{"compound": "FeNi2Al3", "space_group": "P4/mmm, tetragonal", "system": "(001)-oriented surface", "method": "ML-DFT (r2SCAN)", "work function φ [eV]": 4.28}
{"compound": "Ca3PrCo17P11", "space_group": "R3m, rhombohedral", "system": "(11-20)-oriented surface", "method": "ML-DFT (r2SCAN)", "work function φ [eV]": 3.72}